ML-r2SCAN predicts that the GaN(10-10)–Lu interface has an interface energy of -3.80 J m⁻².
ML-r2SCAN gives the (001) Al1 Nb2 Zn5 surface (space group P4/mmm, No. 123) a surface formation energy of 2.00 J m⁻².
ML-r2SCAN+rVV10 with HSE06 band edges predicts that Fm-3m Au(111) on I-42m Cu2HgGeS4(110) (remark: this method failed a lab check) has a ΦBn of 0.41 eV.
an ML model of a dielectric-dependent hybrid+SOC predicts that PbTiO3/BiScO3 on LSAT(001) (remark: this method failed a lab check) has a conduction band discontinuity ΔEc (positive if higher in the second layer) of 1.06 eV.
ML-r2SCAN predicts that Al1 Mo1 (space group Pmmn, No. 59) has an E_form of -0.21 eV/atom.
ML-r2SCAN predicts that CrRe4Ge4 (space group I4/m) has a shear modulus of 93 GPa.
ML-r2SCAN predicts that O2 S1 Sc2 (space group P-3m1, No. 164) has an optical dielectric constant calculated with r2SCAN of 5.72.
ML-r2SCAN with hybrid band edges predicts that amorphous Zr0.7Al0.3O1.13N0.48 deposited on GaN (remark: a learned potential made the glass; this method failed a lab check) has a conduction band discontinuity ΔEc (positive if higher in the insulator) of 0.91 eV.